1. ZnMoO4 in I4_1/a, tetragonal: ML-DFT-r2SCAN predicted dE_g^dir/d ln V 2.65 eV
2. Zn2PO3N in Pnma: ML-DFT-r2SCAN universal anisotropy index A^U 0.61
3. La2PdGa7 in P4mm, tetragonal: ML-DFT-r2SCAN figure of merit ρλ along the optimal transport axis 22.9 ×10⁻¹⁶ Ω m²
4. Tl3SbTe3 in R3m: ML-r2SCAN+rVV10 and r2SCAN maximum longitudinal piezoelectric voltage coefficient g33* 99 mV m/N
5. NaReO2F4 in P-421m: ML-r2SCAN+rVV10 ab-plane effective electron mass 21.7 m0
6. Te2SrPd2 in P4/mbm: ML-DFT-r2SCAN ε2 at 1.25 eV excluding the intraband (Drude) term 8.5
7. C4H12Cl2SiS2 in P2_1/c, monoclinic: ML-r2SCAN+rVV10 VB1–VB2 splitting 0.000 eV
8. SnNi2Al in Fm-3m: ML-DFT-r2SCAN ε2 at 2 eV excluding the intraband (Drude) term 19.8